Every entry in this file is a machine-learned estimate of what the listed functional would return, not a calculated or measured result. Some random noise has been added.

The entry for the interface between indium (101) and zirconia (111) (baddeleyite type) containing 2.7 fluorine atoms per square nanometre (remark: not checked against measurements) records the surrogate r2SCAN relaxed work of adhesion as 0.7 J/m2.
The surrogate HSE06 result for the association energy for neutral defects (energy cost of separating the pair) of a Sb–Zr defect pair (Sb_Si–Zr_Si) in zinc-blende SiGe (ordered arrangement of the alloy atoms) is 0.5 eV.
System: an As–Co defect pair (As_S–Co_i) in zincblende ZnS (#216); functional: surrogate HSE06; pair binding energy for neutral pair from neutral constituents (energy released on pairing): 3.3 eV.
The value we adopt for the surrogate HSE06 pairing energy (neutral defects, energy cost of separating the pair) of the Hf-Bi pair (Hf_i–Bi_O) in rhombohedral perovskite lanthanum aluminate is 4.9 eV.
